Q: What does ML-r²SCAN+rVV10 with HSE06 band edges give for MgAl2O4(100) on top of SnO2(100)?
A: The valence-band offset (film minus the substrate) is 0.00 eV.

Task: estimate the ML-r²SCAN+rVV10 with HSE06 band edges result for Fm-3m CaO(100) on I-42d ZnGeP2(110).
Answer: valence-band offset (film minus the substrate) -1.53 eV

Task: estimate the ML-r²SCAN+rVV10 with HSE06 band edges result for ZnSnAs2(110) on top of SrTiO3(100).
Answer: valence-band offset (film minus the substrate) 2.49 eV

Q: What does ML-r²SCAN+rVV10 with HSE06 band edges give for InP(110) on top of LiF(100), coincidence cell 2?
A: The valence-band offset (film minus the substrate) is 4.62 eV.

Task: estimate the ML-r²SCAN+rVV10 with HSE06 band edges result for Pnma Sb2Se3(101) on Pnma Ca2GeO4(100).
Answer: valence-band offset (film minus the substrate) 1.15 eV

Task: estimate the ML-r²SCAN+rVV10 with HSE06 band edges result for HfS2(0001) on top of ZnSnP2(110).
Answer: valence-band offset (film minus the substrate) -1.11 eV

Q: What does ML-r²SCAN+rVV10 with HSE06 band edges give for cubic HfO2(111) on top of InSe(0001) (P-6m2)?
A: The valence-band offset (film minus the substrate) is -2.05 eV.

Q: What does ML-r²SCAN+rVV10 with HSE06 band edges give for SrCl2(111) on top of ZnO(10-10)?
A: The valence-band offset (film minus the substrate) is -1.00 eV.

Q: What does ML-r²SCAN+rVV10 with HSE06 band edges give for BaSi2O5(100) on top of SiB3(110)?
A: The valence-band offset (film minus the substrate) is -3.72 eV.

Task: estimate the ML-r²SCAN+rVV10 with HSE06 band edges result for LaTaO4(100) on top of Th2N2Te(102).
Answer: valence-band offset (film minus the substrate) -3.66 eV

Task: estimate the ML-r²SCAN+rVV10 with HSE06 band edges result for P21/m ZrSe3(001) on P-3m1 La2O2Se(0001), fit 2.
Answer: valence-band offset (film minus the substrate) -0.56 eV

Q: What does ML-r²SCAN+rVV10 with HSE06 band edges give for BeS(110) on top of Si(100)?
A: The valence-band offset (film minus the substrate) is -2.16 eV.

Q: What does ML-r²SCAN+rVV10 with HSE06 band edges give for SiS2(010) on top of CuAlTe2(110)?
A: The valence-band offset (film minus the substrate) is -1.80 eV.

Q: What does ML-r²SCAN+rVV10 with HSE06 band edges give for R-3m RbHoSe2(0001) on I4/mmm BaO2(110) (remark: 4f levels left out)?
A: The valence-band offset (film minus the substrate) is 2.47 eV.

Q: What does ML-r²SCAN+rVV10 with HSE06 band edges give for AlF3(10-11) on top of Cs2TeCl6(111)?
A: The valence-band offset (film minus the substrate) is -6.04 eV.

Q: What does ML-r²SCAN+rVV10 with HSE06 band edges give for ZnSiAs2(110) on top of Dy2O3(110) (remark: 4f levels left out)?
A: The valence-band offset (film minus the substrate) is 3.33 eV.